# ML estimates for possibly hypothetical materials

[ML-r²SCAN with hybrid band edges] Sn0.6La0.4O1.8 on top of GaN (remark: a learned potential made the glass; this method failed a lab check): conduction band offset (CBO, the insulator minus the semiconductor) = -0.21 eV
[ML-r²SCAN+rVV10] ZrTe2/GaSe monolayer: unrelaxed W_sep = 0.24 J/m2
[ML-HSE] Ag2GePbS4 in I-42m, No. 121: ΔHf = -0.38 eV per atom
[ML-r²SCAN] AgGaMg2S4 in I-42m, No. 121: direction-averaged phonon thermal conductivity of the isotopically pure crystal at 300 K from the Boltzmann transport equation with r2SCAN = 3.5 W/(m K)
[ML-r²SCAN] GaNTi in Cmcm, No. 63: estimated energy band gap = 0.00 eV
[ML-r²SCAN+rVV10] amorphous Sb20Te80 (remark: a learned potential made the glass): elastic modulus = 20.5 GPa
[ML-r²SCAN+rVV10 with HSE06 band edges] P63/mmc Ta2GaC(0001) on R-3c TeO3(0001) (remark: this method failed a lab check): barrier height ΦBn = -0.18 eV
[ML-r²SCAN] crystalline Zr3MoN4/ZrO2 interface, with 4.5 interfacial O atoms per nm² (remark: a learned potential made the glass; this method failed a lab check): effective work function (EWF) = 4.23 eV
[ML-r²SCAN] amorphous SiO2–HfO2 dielectric stack incorporating a layer of Ba–Rb–O with cation fractions of 50% Ba and 50% Rb (remark: a learned potential made the glass; this method failed a lab check; the HfO2 is largely crystalline): Vt shift = -1.798 V
[ML-HSE] ClCoSe in C2/m, No. 12: estimated energy band gap = 2.12 eV
[ML-r²SCAN] N2ThZr in R-3m, No. 166, (01-18) facet: vacuum work function = 2.08 eV
[ML-r²SCAN] CLu2O23Ra3Ta6 in P-1, No. 2, (1 1 0) facet, from the bulk band edges: ionization energy = 6.41 eV
[ML-r²SCAN+rVV10] W(110)/Ta-terminated Ta2N(0001) (ε-Fe2N structure) (remark: this method failed a lab check): work of separation = 6.40 J/m2
[ML-r²SCAN+rVV10] Ag2GaRb4S7TlZr in Pna21, No. 33: me* = 1.27 m_e
[ML-r²SCAN] BaPdRuO6 in P312: ΔHf = -1.35 eV per atom
[ML-r²SCAN] magnesium metatitanate in R-3, No. 148, neutral vacancy on the oxygen sublattice, O-rich: E_form = 6.42 eV
[ML-r²SCAN+rVV10 with HSE06 band edges] cubic FeCo(110)/trigonal Mg4Ta2O9(0001) Schottky contact, fit 2 (remark: this method failed a lab check): barrier height ΦBn = 2.86 eV
[ML-HSE06 + spin-orbit coupling] Ga0.4375In0.5625Sb/AlSb0.875P0.125 heterojunction on a (001) InP substrate (remark: this method failed a lab check): barrier height for electrons going from the first layer to the second layer = 0.25 eV
[ML-HSE06 + spin-orbit coupling] In0.8125Al0.125Ga0.0625As/In0.4375Al0.5625As0.1875Sb0.8125 on GaSb(001) (remark: this method failed a lab check): barrier height for electrons going from the first layer to the second layer = 1.06 eV
[ML-r²SCAN] lithium magnesium alanate in P21/c, No. 14 (remark: without LO-TO splitting): ω_max(Γ) = 2022 cm^-1
[ML-r²SCAN with HSE06 band edges] HfRh3/diamond(100) metal-semiconductor junction (remark: this method failed a lab check): barrier height ΦBn = 4.32 eV
[ML-r²SCAN] CaLi2O2 in C2/c, No. 15: mh* = 2.28 m_e
[ML-r²SCAN+rVV10] MgMo7S16 in P-6m2, No. 187: estimated energy band gap = 0.27 eV
[ML-r²SCAN] zinc hexafluorostannate in Cc, No. 9: ε_inf = 2.24
[ML-r²SCAN with HSE06 band edges] ScGa/GaN(000-1) metal-semiconductor junction (remark: this method failed a lab check): barrier height ΦBn = 0.66 eV
[ML-HSE06, on the structure from r²SCAN] orthorhombic zinc tantalate: optical dielectric constant ε∞ calculated with HSE06 = 4.62
[ML-r²SCAN] AsPPt4Sr2Zn2 in I-4m2, No. 119: estimated energy band gap = 0.00 eV
[ML-r²SCAN] amorphous Hf78Co22 (remark: a learned potential made the glass; the modulus is about 15% above a fully relaxed glass's): elastic modulus = 91 GPa
[ML-HSE06 + spin-orbit coupling] Hg0.4375Cd0.5625S0.8125Te0.1875/In0.4375Al0.1875Ga0.375As0.5Sb0.5 heterojunction on a (001) In0.4375Ga0.5625As substrate (remark: this method failed a lab check): barrier height for holes going from the first layer to the second layer = -0.96 eV
[ML-r²SCAN] magnesium selenate in Cmce, No. 64, (1 1 0) facet, from the bulk band edges: ionization energy = 9.17 eV
[ML-r²SCAN+D4] AcSbTe3 in Pnma, No. 62, (1 1 0) facet: ionization energy = 4.93 eV
[ML-r²SCAN] AuLi3Te2 in Ibam, No. 72: modulus of rigidity = 12.2 GPa